Cu<sub>3</sub>Pd<sub>2</sub>Rh<sub>2</sub> (I-43m) / ML-r2SCAN meta-GGA / bulk modulus B<sub>0</sub>: 189 GPa
LaHfCo<sub>8</sub>Ge<sub>4</sub>B<sub>2</sub> (Pnma), Va<sub>Co</sub> migration, path: the easiest / ML-r2SCAN on a learned potential's paths / activation energy for migration: 2.14 eV
Ti<sub>10.9</sub>La<sub>9.1</sub>Al<sub>8.3</sub>Te<sub>8</sub>O<sub>63.8</sub> glass / ML-r2SCAN+rVV10 (remark: a learned potential made the glass) / energy of formation ΔE<sub>f</sub>: -2.92 eV/atom
Cu2BeSiSe4 (Fm-3m) / ML-r2SCAN+rVV10 / CBM effective mass: 0.259 m_e
La8O8Te3S (P4/mmm) / ML-r2SCAN meta-GGA / static ε<sub>r</sub>: 23.4
Na<sub>6</sub>CoCl<sub>8</sub> (R-3m) / ML-r2SCAN+U+rVV10 / CBM effective mass: 39 m_e
CaGe<sub>2</sub>O<sub>5</sub> (Cmce), interstitial Ag (Ag<sub>i</sub>), at the chemical potential limit most favorable to the defect / ML-r2SCAN with HSE06 band edges (remark: further charges may be stable) / midgap formation energy: 3.53 eV
Li2Ba2ThS5 (C2/m), at 300 K / ML-r2SCAN+rVV10 / lattice contribution to thermal conductivity in the isotopically pure limit: 2.58 W/(m K)
Cd<sub>0.4375</sub>Mg<sub>0.5625</sub>Se/In<sub>0.6875</sub>Al<sub>0.1875</sub>Ga<sub>0.125</sub>As on GaSb(001) / ML-HSE06 + SOC (remark: this method failed a lab check) / valence-band offset (Mg<sub>0.5625</sub>Cd<sub>0.4375</sub>Se minus In<sub>0.6875</sub>Al<sub>0.1875</sub>Ga<sub>0.125</sub>As): -1.25 eV
BaTcO<sub>4</sub>F (Immm) / ML-HSE06 hybrid DFT / estimated energy gap: 4.68 eV
face-centered cubic gold, dilute-limit Mn incorporation / ML-r2SCAN meta-GGA / solution energy E<sub>sol</sub> (elemental solute reference): -0.88 eV
amorphous Pb63Al37 oxynitride with 34% N / ML-r2SCAN with HSE06's shift (remark: a learned potential made the glass; this method failed a lab check) / estimated Tauc-plot optical bandgap: 2.68 eV
Cd<sub>3</sub>TeSe<sub>2</sub> (I-4m2) / ML-r2SCAN meta-GGA / elastic shear modulus: 14.7 GPa
BP(001)/CrB<sub>2</sub> interface / ML-r2SCAN meta-GGA / interfacial energy per unit area (γ<sub>int</sub>): 2.05 J/m^2
Na5Ca2N (R-3m) / ML-r2SCAN+rVV10 / ΔE<sub>f</sub>: -0.30 eV/atom
Y<sub>2</sub>Cr<sub>3</sub>Al<sub>9</sub> (Cmcm) / ML-r2SCAN, from the Fermi surface / direction-averaged plasma frequency: 1.94 eV